formula; space group; case; functional; remark; result
CoKTe₂(211) surface; I4/mcm, no. 140; from the bulk band edges; ML-r2SCAN+rVV10; -; ionization energy 4.4 eV
ZnMg₂O₃; P-3m1, no. 164; substitutional Cl on the O site (Cl(O)), in the growth that favours it most; ML-r2SCAN with HSE06 band edges; further charges may be stable; defect formation energy with E_F halfway between the VBM and CBM 2.1 eV
ZrNiO₃(20-3) surface; C2/m, no. 12; -; ML-r2SCAN+U; -; ionization energy 6.2 eV
BaNiSi3; Cmcm; -; ML-r²SCAN; -; G-modulus 54 GPa
Al₁₄Sr₃BaSi₂; P4mm, no. 99; -; ML-r²SCAN; -; plasma frequency ω_p 3.9 eV
bcc Rh; -; dilute solid solution of titanium; ML-r²SCAN; -; heat of solution with respect to the pure elemental solute -2.8 eV
amorphous Na44Al29Ni18Nb9 oxide; -; -; ML-r2SCAN+rVV10; a learned potential made the glass; material density 3.3 g/cm³
Ge₂O₃; P-31c, no. 163; -; ML-PBEsol+U; -; electronic contribution to the dielectric constant 4.1
melt-quenched amorphous 61.1SiO₂–24.3Al₂O₃–14.6P₂O₅ (mol%); -; -; ML-r²SCAN; a learned potential made the glass; static k value 4.6
melt-quenched amorphous 37.9B₂O₃–44.1SiO₂–9.7ZrO₂–8.3TiO₂ (mol%); -; -; ML-r²SCAN; a learned potential made the glass; static k value 4.6
BeRh₂; I4/mmm, no. 139; -; ML-r²SCAN; -; ΔE_f -0.4 eV/atom
Ti₇NaN₈(110) surface; Fm-3m, no. 225; -; ML-r²SCAN; -; surface energy per unit area 2.1 J/m²